Predictions of a model fitted to DFT for possibly hypothetical materials (not calculations):

Formula & Method & Remark & Result \\
\hline
R-3m CdCl2(0001) on P42/mnm SnO2(100), fit 2 & ML-r2SCAN+rVV10 with HSE06 band edges & - & ΔE$_v$ (CdCl$_2$ relative to SnO$_2$) 0.34 eV \\
F-43m CdSe(110) on Cc Cu2SnS3(010) & ML-r2SCAN+rVV10 with HSE06 band edges & - & ΔE$_v$ (CdSe relative to Cu$_2$SnS$_3$) -0.70 eV \\
tetragonal palladium sulfide (001)/cubic scandium nitride (100) junction & ML-r2SCAN+rVV10 with HSE06 band edges & - & ΔE$_v$ (PdS relative to ScN) -0.48 eV \\
cubic gallium arsenide (100)/orthorhombic tantalum(V) nitride (001) junction & ML-r2SCAN+rVV10 with HSE06 band edges & - & ΔE$_v$ (GaAs relative to Ta$_3$N$_5$) 1.64 eV \\
β-NaN$_3$(01-12)/orthorhombic ruthenium diphosphide (101) junction & ML-r2SCAN+rVV10 with HSE06 band edges & - & ΔE$_v$ (NaN$_3$ relative to RuP$_2$) -2.07 eV \\
hexagonal boron nitride (0001)/trigonal CaCd$_2$P$_2$(10-11) junction & ML-r2SCAN+rVV10 with HSE06 band edges & - & ΔE$_v$ (BN relative to CaCd$_2$P$_2$) -3.00 eV \\
α-BiTaO$_4$(010)/cubic aluminum arsenide (110) junction & ML-r2SCAN+rVV10 with HSE06 band edges & - & ΔE$_v$ (BiTaO$_4$ relative to AlAs) -1.98 eV \\
cubic cesium hexachlorostannate (110)/tetragonal zirconia(100) junction & ML-r2SCAN+rVV10 with HSE06 band edges & - & ΔE$_v$ (Cs$_2$SnCl$_6$ relative to ZrO$_2$) -1.40 eV \\
tetragonal CdZnTe$_2$(100) [zincblende (110)]/tetragonal Cu$_2$HgSiTe$_4$(001) junction & ML-r2SCAN+rVV10 with HSE06 band edges & - & ΔE$_v$ (CdZnTe$_2$ relative to Cu$_2$HgSiTe$_4$) -0.67 eV \\
orthorhombic lead(II) oxide (100)/anti-Ruddlesden–Popper Ca$_4$Bi$_2$O(001) junction & ML-r2SCAN+rVV10 with HSE06 band edges & - & ΔE$_v$ (PbO relative to Ca$_4$Bi$_2$O) -2.51 eV \\
P63mc CdSe(10-10) on P42/mnm SnO2(110) & ML-r2SCAN+rVV10 with HSE06 band edges & - & ΔE$_v$ (CdSe relative to SnO$_2$) 2.22 eV \\
monoclinic yttrium orthosilicate (10-1)/orthorhombic barium titanate (100) junction & ML-r2SCAN+rVV10 with HSE06 band edges & - & ΔE$_v$ (Y$_2$SiO$_5$ relative to BaTiO$_3$) -0.42 eV \\
P42/mnm FeGa3(111) on R-3m NaScO2(10-14), fit 2 & ML-r2SCAN+rVV10 with HSE06 band edges & - & ΔE$_v$ (FeGa$_3$ relative to NaScO$_2$) 2.91 eV \\
I41/amd In2S3(001) on Fm-3m AgCl(100) & ML-r2SCAN+rVV10 with HSE06 band edges & - & ΔE$_v$ (In$_2$S$_3$ relative to AgCl) -0.28 eV \\
trigonal MgBe$_2$N$_2$(0001)/hexagonal beryllium oxide (10-10) junction & ML-r2SCAN+rVV10 with HSE06 band edges & - & ΔE$_v$ (MgBe$_2$N$_2$ relative to BeO) 3.11 eV \\
monoclinic strontium metaniobate (010)/tetragonal Cs$_2$HgO$_2$(001) junction, lattice match 2 & ML-r2SCAN+rVV10 with HSE06 band edges & - & ΔE$_v$ (SrNb$_2$O$_6$ relative to Cs$_2$HgO$_2$) -2.58 eV \\
wurtzite-derived Zn$_2$PN$_3$(100)/orthorhombic cesium lead bromide (010) junction & ML-r2SCAN+rVV10 with HSE06 band edges & - & ΔE$_v$ (Zn$_2$PN$_3$ relative to CsPbBr$_3$) -0.81 eV \\
cubic indium antimonide (110)/cubic germanium(111) junction & ML-r2SCAN+rVV10 with HSE06 band edges & - & ΔE$_v$ (InSb relative to Ge) -0.30 eV \\
cubic scandium nitride (100)/rhombohedral sodium yttrium sulfide (0001) junction & ML-r2SCAN+rVV10 with HSE06 band edges & - & ΔE$_v$ (ScN relative to NaYS$_2$) 0.77 eV \\
hexagonal beryllium oxide (10-10)/tetragonal barium peroxide (110) junction & ML-r2SCAN+rVV10 with HSE06 band edges & - & ΔE$_v$ (BeO relative to BaO$_2$) -2.13 eV \\
cubic calcium selenide (100)/trigonal zirconium disulfide (0001) junction & ML-r2SCAN+rVV10 with HSE06 band edges & - & ΔE$_v$ (CaSe relative to ZrS$_2$) 1.30 eV \\
rhombohedral NaErS$_2$(10-14)/tetragonal Ca$_2$ZnN$_2$(001) junction & ML-r2SCAN+rVV10 with HSE06 band edges & 4f levels left out & ΔE$_v$ (NaErS$_2$ relative to Ca$_2$ZnN$_2$) -1.06 eV \\
rhombohedral calcium carbonate (10-11)/hexagonal aluminum nitride (10-10) junction & ML-r2SCAN+rVV10 with HSE06 band edges & - & ΔE$_v$ (CaCO$_3$ relative to AlN) -1.37 eV \\
P21 HfZrO4(001) [ferroelectric hafnia (100)] on Pnma BaSi2O5(100) & ML-r2SCAN+rVV10 with HSE06 band edges & - & ΔE$_v$ (HfZrO$_4$ relative to BaSi$_2$O$_5$) -1.42 eV \\
antifluorite lithium oxide (111)/wurtz-stannite Cu$_2$HgSiS$_4$(110) junction & ML-r2SCAN+rVV10 with HSE06 band edges & - & ΔE$_v$ (Li$_2$O relative to Cu$_2$HgSiS$_4$) -0.88 eV \\
Pm-3m KMgF3(100) on Fd-3m La2Sn2O7(100) & ML-r2SCAN+rVV10 with HSE06 band edges & - & ΔE$_v$ (KMgF$_3$ relative to La$_2$Sn$_2$O$_7$) -2.99 eV \\
trigonal beryllium fluoride (10-10)/cubic TiPtSn(110) junction & ML-r2SCAN+rVV10 with HSE06 band edges & - & ΔE$_v$ (BeF$_2$ relative to TiPtSn) -6.61 eV \\
Pnma Cs2S(100) on I41/amd ZrSiO4(110) & ML-r2SCAN+rVV10 with HSE06 band edges & - & ΔE$_v$ (Cs$_2$S relative to ZrSiO$_4$) 5.01 eV \\
cubic silicon(111)/sulvanite-type copper vanadium selenide (100) junction & ML-r2SCAN+rVV10 with HSE06 band edges & - & ΔE$_v$ (Si relative to Cu$_3$VSe$_4$) 0.53 eV \\
P3121 Se(10-10) on F-43m AlSb(110) & ML-r2SCAN+rVV10 with HSE06 band edges & - & ΔE$_v$ (Se relative to AlSb) -0.23 eV \\
I4/mcm SrS2(100) on R-3 ZnTiO3(0001) & ML-r2SCAN+rVV10 with HSE06 band edges & - & ΔE$_v$ (SrS$_2$ relative to ZnTiO$_3$) 3.16 eV \\
orthorhombic strontium metavanadate (001)/cubic germanium(110) junction & ML-r2SCAN+rVV10 with HSE06 band edges & - & ΔE$_v$ (SrV$_2$O$_6$ relative to Ge) -3.85 eV \\